Surrogate-model predictions

Compound & Theory & Remark & Work of separation [J/m²] \\
\hline
BiFeO$_{3}$ (11$\bar{2}$0) grown on TiO$_{2}$ (112) [I4$_{1}$/amd] & ML-predicted r2SCAN+rVV10 & - & 1.1 \\
Pd (100) grown on AgScSe$_{2}$ (0001) & ML-predicted r2SCAN+rVV10 & this method failed a lab check: work of separation & 1.6 \\
Co(0001) on V-ended V2AlC(0001) (211 MAX structure) & ML-predicted r2SCAN+rVV10 & this method has passed no lab check, and failed one on pairs that react & 5.2 \\
Tl(0001) on LaPO4(001) (monazite structure) & ML-predicted r2SCAN+rVV10 & this method failed a lab check: a work of adhesion's change between two substrates & 0.4 \\
Cu$_{2}$O (111) grown on B$_{6}$O (10$\bar{1}$1) & ML-predicted r2SCAN+rVV10 & - & 2.6 \\
Nb$_{6}$C$_{5}$ (110) grown on Au (110) & ML-predicted r2SCAN+rVV10 & - & 3.1 \\
P4/nmm CaHI(001) on P4/nmm PrOCl(001) & ML-predicted r2SCAN+rVV10 & - & 0.4 \\
Ba$_{2}$TiO$_{4}$ (001) grown on FeSi$_{2}$ (110) & ML-predicted r2SCAN+rVV10 & - & 1.3 \\
Y$_{4}$C$_{5}$ (110) grown on Hf (10$\bar{1}$0) & ML-predicted r2SCAN+rVV10 & - & 2.9 \\
Fm-3m Al(110) on P63/mmc AgCoO2(0001) & ML-predicted r2SCAN+rVV10 & this method failed a lab check: work of separation & 3.5 \\
Pnnm Pd2B(010) on P4/mmm Ba2Nb5O9(001) & ML-predicted r2SCAN+rVV10 & - & 1.4 \\
HfIr$_{3}$ (110) grown on ScAuSn (110) & ML-predicted r2SCAN+rVV10 & this method failed a lab check: work of separation & 4 \\
PtGe$_{2}$ (101) grown on NbPd$_{3}$ (112) & ML-predicted r2SCAN+rVV10 & - & 2.9 \\
LaS (100) grown on ScS (100) & ML-predicted r2SCAN+rVV10 & - & 0.6 \\
P42/mnm SnO2(100) on Pbcm CaNb2O4(011) & ML-predicted r2SCAN+rVV10 & - & 2.3 \\
Hf (0001)/Ta$_{3}$N$_{5}$ (011) (pseudobrookite type) & ML-predicted r2SCAN+rVV10 & this method failed its lab check & 3.4 \\
Li$_{2}$AgSb (110) grown on ScPtSb (110) & ML-predicted r2SCAN+rVV10 & - & 2 \\
Pbcn V2C(111) on F-43m TiPtGe(110) & ML-predicted r2SCAN+rVV10 & this method failed a lab check: work of separation & 3.8 \\
LiPb (01$\bar{1}$2) grown on Ca$_{2}$Al$_{2}$O$_{5}$ (010) & ML-predicted r2SCAN+rVV10 & this method failed a lab check: work of separation & 1.3 \\
Pt (100) grown on Ag$_{2}$ZnSnS$_{4}$ (001) & ML-predicted r2SCAN+rVV10 & this method failed a lab check: work of separation & 1.6 \\
monoclinic Ga$_{2}$O$_{3}$ (100) grown on ZnFe$_{2}$O$_{4}$ (100) & ML-predicted r2SCAN+rVV10 & - & 1.4 \\
Ti$_{3}$Ge (110) grown on Mo$_{2}$C (010) & ML-predicted r2SCAN+rVV10 & - & 5.3 \\
MoO$_{3}$ (100) grown on PrAlO$_{3}$ (01$\bar{1}$2) & ML-predicted r2SCAN+rVV10 & - & 1.3 \\
NbIr (100) grown on BaMoO$_{3}$ (100) & ML-predicted r2SCAN+rVV10 & - & 3.9 \\
TiGe$_{2}$ (010) grown on TiSi$_{2}$ (010) [Fddd] & ML-predicted r2SCAN+rVV10 & - & 2.8 \\
Pnnm Pd2B(101) on P6/mmm BaAg5(0001) & ML-predicted r2SCAN+rVV10 & - & 2.4 \\
TbHg (100) grown on Nb (110) & ML-predicted r2SCAN+rVV10 & - & 3 \\
Pt$_{2}$Si (112) grown on Sr$_{2}$Nb$_{5}$O$_{9}$ (001) & ML-predicted r2SCAN+rVV10 & - & 1.7 \\
In (101) grown on Ca (111) & ML-predicted r2SCAN+rVV10 & - & 1.6 \\
BaAg$_{2}$ (011) grown on CuInO$_{2}$ (01$\bar{1}$2) & ML-predicted r2SCAN+rVV10 & this method failed a lab check: work of separation & 1.2 \\
KCl (100) grown on Na$_{2}$Te (111) & ML-predicted r2SCAN+rVV10 & - & 0.3 \\
NiSi$_{2}$ (110) grown on PtTe (0001) & ML-predicted r2SCAN+rVV10 & - & 0.7 \\